Estimates for ideal, clean interfaces

ML-estimated r²SCAN+rVV10 gives the PtSb (10-10)/DyCl3 (010) interface (remark: this method failed a lab check: work of separation) a work of separation per unit area of 0.2 J m⁻². ML-estimated r²SCAN+rVV10 gives the ε-GaSe (0001)/InI (001) interface a work of separation per unit area of 0.2 J m⁻². ML-estimated r²SCAN+rVV10 gives the Ni3Si (111)/Pb (100) interface a work of separation per unit area of 2 J m⁻². ML-estimated r²SCAN+rVV10 predicts that the cubic C (100)/AlF3 (01-12) interface has a work of separation per unit area of 0.4 J m⁻². ML-estimated r²SCAN+rVV10 predicts that the PtSi (100)/Mg (10-11) interface has a work of separation per unit area of 2.5 J m⁻². ML-estimated r²SCAN+rVV10 predicts that I4/mmm VNi3(001) on P3121 GaPO4(0001) (remark: this method failed a lab check: work of separation) has a work of separation per unit area of 2.6 J m⁻². ML-estimated r²SCAN+rVV10 predicts that the BaSrTi2O6 (110) [perovskite (100)]/Cu3TaSe4 (100) interface has a work of separation per unit area of 1 J m⁻². ML-estimated r²SCAN+rVV10 predicts that C2/m Ta2Te3(20-1) on P42/n Nb3Si(100) has a work of separation per unit area of 1.5 J m⁻². ML-estimated r²SCAN+rVV10 predicts that I4/mmm VNi3(101) on Im-3m Na(110) has a work of separation per unit area of 1.7 J m⁻². ML-estimated r²SCAN+rVV10 predicts that Ti(0001) on La2SiO5(100) (X1 oxyorthosilicate structure) (remark: this method failed a lab check: a work of adhesion's change between two substrates) has an interface separation energy of 1.8 J m⁻². ML-estimated r²SCAN+rVV10 predicts that I-42d ZnGeAs2(100) on Pnnm InS(100) has a work of separation per unit area of 0.3 J m⁻². ML-estimated r²SCAN+rVV10 gives the Co2MnSn (100)/Ba2Nb5O9 (001) interface a work of separation per unit area of 2.9 J m⁻².